Neural-network predictions for known or invented materials (not calculations).

orthorhombic Zn₂AsPO₇ in Pbam / ML-HSE06 / ε_inf: 3.1
monoclinic CdZnMgSi₂P₆ in P2₁/c / ML-HSE06, on the structure from r2SCANh / high-frequency dielectric constant (HSE06): 9
orthorhombic BiTlLi₂Sr₉P₁₂ in Pmc2₁ / ML-r2SCAN / electronic dielectric permittivity εel (r2SCAN meta-GGA): 9
BaSrGa4O8 in P-31m / ML-HSE06 / ε_inf: 3.1
MgBaTe2 in P42/m / ML-r2SCAN / electronic dielectric permittivity εel (r2SCAN meta-GGA): 5.3
triclinic Al₂ZnSe₃S in P1 / ML-r2SCAN and r2SCAN+rVV10 / ε_inf: 5.4
YTaO4 in R3 / ML-HSE06, on the structure from r2SCAN+U / ε_inf: 4.1
triclinic lithium nickel tantalum selenide (LiNi₂TaSe₄) in P1 / ML-r2SCAN / electronic dielectric permittivity εel (r2SCAN meta-GGA): 12
tetragonal CaNdSbO in P4/nmm / ML-r2SCAN / ε_inf: 9
olivine-type MnCaGeO₄ / ML-r2SCAN+U and HSE06 / ε_inf: 3.1
triclinic Ga₂Zn₃BeAg₂S₈ in P1 / ML-HSE06 / ε_inf: 5.4
tetragonal GaSbO₄ in I4₁md / ML-HSE06, on the structure from r2SCAN+U / ε_inf: 3.9
triclinic CuV₂Mg₃K₃F₁₈ in P1̄ / ML-HSE06 / ε_inf: 2.1
orthorhombic Nb₆Sr₄NaFrO₂₀ in P222₁ / ML-HSE06, on the structure from r2SCANh / high-frequency dielectric constant (HSE06): 4.1
rhombohedral Pr₂B₉C₃ClF₂₁ in R3c / ML-r2SCAN and HSE06 / ε_inf: 2.1
CdC2O2N2H6Br2 in P-1 / ML-r2SCAN / electronic dielectric permittivity εel (r2SCAN meta-GGA): 2.9
Sr2Ni3F10 in C2/m / ML-HSE06, on the structure from r2SCAN+U / ε_inf: 2.3
TlCuTe4 in P212121 / ML-r2SCAN / electronic dielectric permittivity εel (r2SCAN meta-GGA): 19
Li2MnNpS4 in P2/m / ML-HSE06 / ε_inf: 6.2
rhombohedral Bi₅Sb₃S₁₂ in R3 / ML-HSE06 / ε_inf: 10
triclinic Sc₂LaSb₂AsSe₉ in P1̄ / ML-r2SCAN / electronic dielectric permittivity εel (r2SCAN meta-GGA): 11
orthorhombic MnTeO₃ in Pnma / ML-HSE06, on the structure from r2SCAN+U / ε_inf: 4.5
NaSr3SiS3 in Pnn2 / ML-r2SCAN / ε_inf: 5.1
HfMg2ZnSe2O9 in Cmc21 / ML-r2SCAN / electronic dielectric permittivity εel (r2SCAN meta-GGA): 3.5
cubic cesium barium calcium hydride (Cs₂BaCaH₆) in Fm3̄m / ML-r2SCAN / ε_inf: 3.2
In2BRh3O9 in P-3 / ML-r2SCAN / electronic dielectric permittivity εel (r2SCAN meta-GGA): 6.8
BaMnMoO6 in P312 / ML-r2SCAN / ε_inf: 5.0
monoclinic TlCuRuO₅H in P2₁/m / ML-HSE06 / ε_inf: 5.7
cubic In₂Cu₃Ge₃P₆ in I4̄3m / ML-r2SCAN / electronic dielectric permittivity εel (r2SCAN meta-GGA): 19
orthorhombic barium copper niobium oxide (BaCu₃NbO₅) in P222₁ / ML-HSE06, on the structure from r2SCAN / ε_inf: 4.7
rhombohedral MgMnC₂N₄ in R3̄m / ML-HSE06 / ε_inf: 3.7
Hg3Ga2S2Cl4 in C2/m / ML-HSEsol / ε_inf: 4.5